Estimated by a model fitted to DFT

ML-estimated r²SCAN+rVV10 predicts that Au(111) on a CaTiO3(010) substrate (remark: this method failed a lab check: work of separation) has a separation work of 0.9 J/m².
ML-estimated r²SCAN+rVV10 gives NiGe(001) on a TbMg(110) substrate a separation work of 2.51 J/m².
ML-estimated r²SCAN+rVV10 predicts that Ru(0001) on a LiI(100) substrate (remark: this method failed a lab check: work of separation) has a separation work of 0.72 J/m².
ML-estimated r²SCAN+rVV10 gives TiO2(112) (I41/amd) on a Cu3TaSe4(110) substrate a separation work of 0.43 J/m².
ML-estimated r²SCAN+rVV10 gives Sb2TeSe2(0001) on a cubic CdS(111)A substrate a separation work of 0.28 J/m².
ML-estimated r²SCAN+rVV10 predicts that CaZrO3(010) on a NaYS2(10-14) substrate has a separation work of 1.69 J/m².
ML-estimated r²SCAN+rVV10 gives Immm Na2PtO2(011) on Immm CsS(101) a separation work of 0.58 J/m².
ML-estimated r²SCAN+rVV10 gives AlAs(100) on a La4Ti3O12(10-14) substrate a separation work of 2.06 J/m².
ML-estimated r²SCAN+rVV10 predicts that YPt3(100) on a MgGeP2(001) substrate (remark: this method failed a lab check: work of separation) has a separation work of 3.68 J/m².
ML-estimated r²SCAN+rVV10 predicts that HfSiO4(101) on a CuPN2(101) substrate has a separation work of 1.41 J/m².
ML-estimated r²SCAN+rVV10 predicts that Bi(01-12) on a BaSrTi2O6(100) [perovskite (110)] substrate (remark: this method failed a lab check: work of separation) has a separation work of 0.52 J/m².
ML-estimated r²SCAN+rVV10 predicts that LaYO3(100) on a RbN3(112) substrate has a separation work of 0.86 J/m².
ML-estimated r²SCAN+rVV10 gives P6/mmm SrPd5(10-10) on P63/mmc ZrNi3(10-10) a separation work of 4.17 J/m².
ML-estimated r²SCAN+rVV10 predicts that α-W(100) on a Cu3TaSe4(100) substrate (remark: this method failed a lab check: work of separation) has a separation work of 2.22 J/m².
ML-estimated r²SCAN+rVV10 gives YCo5(0001) on a CuPN2(100) substrate (remark: this method failed a lab check: work of separation) a separation work of 3.41 J/m².
ML-estimated r²SCAN+rVV10 gives GaAs(100) on an AlP(111)A substrate a separation work of 1.2 J/m².
ML-estimated r²SCAN+rVV10 gives fcc Co(111) on a ScRh3(111) substrate a separation work of 3.97 J/m².
ML-estimated r²SCAN+rVV10 predicts that P63/mmc Nb2GaC(0001) on C2/m NbTe2(20-1) has a separation work of 2.24 J/m².
ML-estimated r²SCAN+rVV10 gives Dy2O2Te(103) on a Sr2Nb2O7(010) substrate a separation work of 0.84 J/m².
ML-estimated r²SCAN+rVV10 predicts that IrSi(101) on a ScN(100) substrate (remark: this method failed a lab check: work of separation) has a separation work of 2.12 J/m².
ML-estimated r²SCAN+rVV10 gives WS2(0001) on a CaS(100) substrate a separation work of 0.3 J/m².
ML-estimated r²SCAN+rVV10 gives Pm-3n Nb3Au(100) on Cmcm YGe(001) a separation work of 2.97 J/m².
ML-estimated r²SCAN+rVV10 predicts that a film of Pd(111) on CaF2(111) (fluorite type) (remark: this method failed a lab check: a work of adhesion's change between two substrates) has an ideal work of separation (W_sep) of 0.57 J/m².
ML-estimated r²SCAN+rVV10 gives YB2(10-11) on a CaWO4(101) substrate (remark: this method failed a lab check: work of separation) a separation work of 1.3 J/m².